Compound	Theory	ρ_mass [g/cm3]
glassy SiAsTeSe (atomic ratio Si:As:Te:Se = 14:28:42:16)	an ML model of a learned potential	4.6
glassy GaGeAsTe (atomic ratio Ga:Ge:As:Te = 8:5:40:47)	an ML model of a learned potential	5.2
glassy GeSiSe (atomic ratio Ge:Si:Se = 22:18:60)	an ML model of a learned potential	3.8
amorphous Al69Se25Y6 oxide	an ML model of a learned potential	3.4
glassy Si–Sc–Ta–O–N (22.2 at.% Si, 10.6 at.% Sc, 4.9 at.% Ta, 41.7 at.% O and 20.6 at.% N)	an ML model of a learned potential	3.8
glassy SbTeSe (atomic ratio Sb:Te:Se = 12:21:67)	an ML model of a learned potential	4.9
glassy Sc18.2Ge18.2O63.6	an ML model of a learned potential	3.8
glassy Ti–Si–La–O–N (22.8 at.% Ti, 8.9 at.% Si, 3.9 at.% La, 54 at.% O and 10.3 at.% N)	an ML model of a learned potential	4.2
glassy GaSbTeSe (atomic ratio Ga:Sb:Te:Se = 11:11:32:46)	an ML model of a learned potential	5.2
amorphous Si68Ti19Y13 oxide	an ML model of a learned potential	2.8
glassy Si–Mg–Sr–O–N (33.4 at.% Si, 4.3 at.% Mg, 1.6 at.% Sr, 37.1 at.% O and 23.7 at.% N)	an ML model of a learned potential	2.7
glassy GaGeSiSeS (atomic ratio Ga:Ge:Si:Se:S = 10:17:7:46:20)	an ML model of a learned potential	3.6